Provenance: each value below was estimated by a machine-learned model emulating the named method, and none was calculated or measured. Some random noise has been added.

Surrogate r2SCAN+rVV10 puts the relaxed work of separation (cost per unit area of detaching the film, with the impurity on the more favourable face) for a layer of Ir(001) on a substrate of zircon-type YVO4(100) with 10.1 Cl atoms per square nanometre sandwiched between them (remark: this method failed a lab check: a work of adhesion's change between two substrates) at 0.50 J/m².
The relaxed interfacial work of separation that surrogate r2SCAN assigns to the Pd(001)/polar orthorhombic hafnia-type ZrO2(110) interface with O at 11.7 atoms per nm² (remark: not checked against measurements) is 0.1 J/m2.
Result for B at a site normally held by Si where Ni2Ge meets Si(110) (remark: an idealized interface), surrogate r2SCAN level, segregation energy (energy change on moving the dopant from inside the semiconductor to its most stable interface site): -0.1 eV.
Note that the surrogate r2SCAN+rVV10 impurity-modified work of separation for W(110) on delafossite-type PtCoO2(11-20) with 1.3e15 atoms/cm² of N between them (remark: this method has passed no lab check, and failed one on pairs that react) is 1.8 J/m².
Note on germanium containing an interstitial Co atom attached to a vacant site bordered by two B in substitutional positions: incremental binding energy (separate cluster and interstitial minus the combined complex, all neutral) with surrogate HSE06 is 3.9 eV.
Method: surrogate r2SCAN; property: dopant segregation energy; structure: the Cl interstitial at the interface that Si(110) forms with VN (rock salt) (remark: an idealized interface); value: -4.0 eV.
What does surrogate r2SCAN+rVV10 give for the relaxed separation work of the interface between Cr(110) and baddeleyite-type HfO2(111) containing 1.0e15 atoms/cm² of N (remark: this method failed a lab check: a work of adhesion's change between two substrates)? 1.34 J/m2.
With exchange and correlation described by surrogate r2SCAN, the segregation energy for an interface between TiSi and SiGe(110) containing the Fe interstitial (remark: an idealized interface) is about -3.04 eV.
Entry for the TaB2/Si(001) interface with a single Cr interstitial (remark: an idealized interface): surrogate r2SCAN dopant segregation energy (positive if the dopant prefers the semiconductor interior to every interface site) = -2.2 eV.
For a system consisting of Sb(0001) bonded to GaN(11-20) (wurtzite structure) with 4.4 Mg atoms per square nanometre in between (remark: this method failed its lab check), the surrogate r2SCAN+rVV10 relaxed interfacial work of separation is 1.3 J/m².
Method: surrogate r2SCAN; property: dopant segregation energy; structure: an extra Ru atom between lattice sites at the junction of Ti5Ge3 (Mn5Si3 type) and Ge(001) (remark: an idealized interface); value: about -3.56 eV.
The surrogate r2SCAN number for the segregation energy per dopant atom of one Ru atom in an interstitial position in the interfacial region of amorphous Si0.9Ge0.1O2/Si(001) (remark: an idealized interface; a learned potential made the glass) is -0.9 eV.
The surrogate r2SCAN functional places the interfacial work of separation for Au(111) deposited over Cr at a coverage of 0.29 ML on C40-type VSi2(0001) (remark: not checked against measurements) at 2.4 J/m2.
Turning to a film of Mo(110) on Sr-ended SrZrO3(101) (orthorhombic perovskite structure) with Cr impurities at 1.0e15 cm⁻² at the interface (remark: this method failed a lab check: a work of adhesion's change between two substrates), the surrogate r2SCAN+rVV10 relaxed adhesion energy (work per area to split the interface, minimized over which surface keeps the impurity) amounts to 1.95 J/m2.
The surrogate r2SCAN result for the minimum segregation energy (interface minus semiconductor interior, at the most favourable site) of an interstitial S atom at the SiGe(110) face beneath a layer of Nb3Ge (remark: an idealized interface) is -3.2 eV.
The table lists the surrogate r2SCAN+rVV10 relaxed work of separation for the Na(110)-on-rock salt-type BaO(001) interface carrying 1.3e15 atoms/cm² of F (remark: this method failed a lab check: a work of adhesion's change between two substrates) as about 0.6 J/m2.
Property: binding energy (neutral pair relative to its separate neutral parts, positive if bound); system: the O monovacancy directly beside the Al_Ce substitutional defect in fluorite CeO2; surrogate HSE06 value: about 0.9 eV.
With exchange and correlation described by surrogate r2SCAN, the segregation energy (dopant energy at the best interface site minus that inside the semiconductor) for the Mn_i defect at the plane of contact between Li (bcc) and Si(001) (remark: an idealized interface) is -1.0 eV.
